Rough figures, taken from calculations and perturbed at random

approximate HSE06 gives Si on In's site next to a vacancy of In in bixbyite In2O3 (remark: the host may rearrange around Si_In–v_In(+2); the host may rearrange around Si_In–v_In(+1)) a transition level above valence band (+2/+1) of 0.86 eV.

approximate HSE06 gives an Al_Hf substitution paired with substitutional Mg on the Hf sublattice in HfZrO4 (space group Pc) (an ordered alloy) (remark: the host may rearrange around Al_Hf–Mg_Hf(0); the host may rearrange around Al_Hf–Mg_Hf(-1)) an energy of the 0/-1 transition above the valence band top of 0.97 eV.

approximate HSE06 predicts that an Al atom occupying a Ga site paired with a missing Ga atom in crystalline InGaZnO4, with Ga and Zn ordered in rows (remark: the host may rearrange around Al_Ga–v_Ga(0); Al_Ga–v_Ga can rearrange into a lower defect) has a 0/-2 ionization level above the VBM of 1.36 eV.

approximate HSE06 gives Li at a Ga site beside Li in place of one Ga atom in β-Ga2O3 (space group C2/m) a 0/-1 charge-state transition energy above the VBM of 2.15 eV.